Estimates from a network trained on simulations (not simulated directly):

[ML-PBEsol+U] Cu3P2O8 in P21/c: birefringence = 0.139
[ML-DFT-r2SCAN] tetragonal NiRu2Ge2 in I4/mmm: reflectivity for light of wavelength 650 nm = 53.0 %
[ML-r2SCAN with HSE06 band edges] HfOs in contact with Cd2SeTe(001) (remark: this method failed a lab check): φ_Bp = 1.13 eV
[ML-DFT-r2SCAN] triclinic MgAu4Zn7 in P-1: atomic volume = 15.9 Å^3/atom
[ML-DFT-r2SCAN] orthorhombic SrAuIn2 in Cmcm: optical absorption per unit volume of a small spherical particle in water between 700 and 1350 nm = 5.66 μm²/μm³
[ML-DFT-r2SCAN] Na3DySc2O6 in I41/amd, at 300 K: median phonon lifetime (heat-carrying modes) = 9.9 ps
[ML-DFT-r2SCAN] tetragonal La2Ti7Al14Si4Au3 in P-4m2: minimum unscreened plasma energy over polarizations = 1.31 eV
[ML-r2SCAN with spin–orbit coupling] monoclinic NaRuSiO5 in C2/c: conduction-band spin-splitting coefficient α = 0.0000 eV Å
[ML-r2SCAN+rVV10] C8H14PtO12 in P21: m_dh* = 11.2 m₀
[ML-r2SCAN+U and HSE06] SrMgMn2C4O12 in Imm2: position of the strongest infrared absorption band = 1468 cm^-1
[ML-DFT-r2SCAN] tetragonal Ca2Pt3AgSi4 in P-4m2: VLT (10 nm film) = 40.0 %
[ML-DFT-r2SCAN] monoclinic V3TiCu in C2/m: minimum plasma frequency = 1.90 eV